Ca2BaMoO6 in R3 by ML-HSE => predicted bandgap 3.99 eV